Values estimated by a neural network

Calculations on amorphous Fe53Ge47 oxide with ML-r2SCAN+rVV10 (remark: a learned potential made the glass) yield a Young's modulus of 71 GPa.
With ML-r2SCAN+rVV10, we obtain for ZnCd3Hg2S6 [Cmc21] a hole mass of 1.1 m_e.